ML-HSE gives Li on Zn's site in ZnAl2S4 in I-4 (remark: further charges may be stable) an acceptor level (0/-) above E_v of 0.6 eV.